Machine-learning estimates for real and hypothetical materials (not simulated directly):

[ML-r²SCAN+U] BaSr3Mn4Br6Cl6 (P212121): G = 11.5 GPa
[ML-r2SCAN] PdRhNb6 (Pm-3): G = 88 GPa
[ML-r2SCAN] In4Pt3Ir (P4/mmm): G = 40.8 GPa
[ML-r2SCAN] Hf2Au3Cu2 (C2/m): G = 55 GPa